Li4Si3Se8 [C2/c]
functional: ML-DFT (r2SCAN)
shear modulus: 12.7 GPa

trigonal Bi$_2$Sn$_2$Te$_5$ [P$\bar{3}$m1]
functional: ML-DFT (r2SCAN)
shear modulus: 17.3 GPa